Rough figures, taken from calculations and perturbed at random

When the carbon vacancy in zinc-blende SiC is calculated with approximate hybrid DFT (HSE06), the trap depth E$_c$ − E$_t$ (2+/+) is 0.21 eV.
When the carbon-yttrium pair ($\mathrm{C_{O}}$–$\mathrm{Y_{Hf}}$) in ordered Hf$_{0.5}$Zr$_{0.5}$O$_2$ in Pc (ordered mixed crystal) is calculated with approximate hybrid DFT (HSE06), the complex binding energy for neutral defects (> 0 is attractive) is 3.01 eV.
When zirconium incorporated on the hafnium sublattice in o-HfO$_2$ in Pca2$_1$ is calculated with approximate hybrid DFT (HSE06), the trap depth E$_c$ − E$_t$ (0/-) is 1.03 eV.
When the calcium-hydrogen pair ($\mathrm{Ca_{Zr}}$–$\mathrm{H_{i}}$) in monoclinic ZrO$_2$ is calculated with approximate hybrid DFT (HSE06), the trap level E$_t$ − E$_v$ (-/3-) is 4.28 eV.
We ran approximate hybrid DFT (HSE06) on the carbon-hydrogen pair ($\mathrm{C_{N}}$–$\mathrm{H_{i}}$) in hexagonal BN (remark: C_N–H_i(-2) is lower with its parts further apart) and found that its complex binding energy for $\mathrm{C_{N}}^{-}$ + $\mathrm{H_{i}}^{-}$ -> ($\mathrm{C_{N}}$-$\mathrm{H_{i}}$)$^{2-}$ (> 0 is attractive) is -0.97 eV.
When diffusion of the $\mathrm{W_{Ti}}$-$\mathrm{V_{Ti}}$ complex in TiO$_2$ in I4$_1$/amd (anatase, charge state -2) is calculated with approximate DFT (r2SCAN), the migration barrier along [1 0 0] is 2.74 eV.
When the platinum-sodium pair ($\mathrm{Pt_{Si}}$–$\mathrm{Na_{i}}$) in diamond cubic Si is calculated with approximate hybrid DFT (HSE06), the complex binding energy for Fermi level at the conduction band minimum (> 0 is attractive) is 0.97 eV.
We ran approximate hybrid DFT (HSE06) on the oxygen-vacancy pair ($\mathrm{O_{N}}$–$\mathrm{V_{N}}$) in w-AlN and found that its trap level E$_t$ − E$_v$ (+/0) is 4.31 eV.
We ran approximate hybrid DFT (HSE06) on the rhenium-vacancy pair ($\mathrm{Re_{W}}$–$\mathrm{V_{S}}$) in tungstenite (WS$_2$) in P6$_3$/mmc (remark: the donor level of Re_W is probably too deep) and found that its complex binding energy for $\mathrm{Re_{W}}^{+}$ + $\mathrm{V_{S}}^{0}$ -> ($\mathrm{Re_{W}}$-$\mathrm{V_{S}}$)$^{+}$ (> 0 is attractive) is 0.67 eV.
We ran approximate hybrid DFT (HSE06) on the phosphorus-vacancy pair ($\mathrm{P_{Se}}$–$\mathrm{V_{Se}}$) in 2H-WSe$_2$ in P6$_3$/mmc (remark: at or just beyond a band edge in HSE06) and found that its trap level E$_t$ − E$_v$ (+/0) is 0.34 eV.
When tantalum hopping between interstitial positions in Si$_2$N$_2$O in Cmc2$_1$ (orthorhombic, charge state +2, unpaired electrons: 3) is calculated with approximate hybrid DFT (HSE06), the migration barrier along [0 0 1] is 0.97 eV.
When diffusion of the $\mathrm{Al_{Mo}}$-$\mathrm{V_{Mo}}$ complex in Mo in Im$\bar{3}$m (bcc) is calculated with approximate DFT (r2SCAN), the E$_m$ (3D) is 1.71 eV.